Rough figures, taken from calculations and perturbed at random

o-hafnium(IV) oxide in Pca21, substitutional nitrogen impurity at the oxygen site paired with a substitutional yttrium impurity at the hafnium site (N_O–Y_Hf)
functional: approximate HSE06
remark: N_O–Y_Hf(+4) has rearranged away from the named sites; N_O–Y_Hf(+4) may not be converged; the host may rearrange around N_O(+5); N_O(+5) may not be converged
binding energy of the complex for (N_O–Y_Hf)[4+] formed from N_O[5+] + Y_Hf[-] (energy cost of separating the pair): 0.92 eV

3C-carborundum, nickel interstitial migration, neutral charge state
functional: approximate HSE06
migration energy (Em) for three-dimensional transport: 2.76 eV